Estimates, from a fitted model

compound | ML-estimated thermal conductivity [W/(m K)]
Nb2PbS6 = 1.7
Er9KNd4S20 = 1.4
Mg4Se10Zr3 = 1.6
InNiZr = 13
Al0.1Fe1.9O3 = 9
CeNbOSe2 = 1.7
FeH2Pd3RbS7 = 2.2
AlS = 12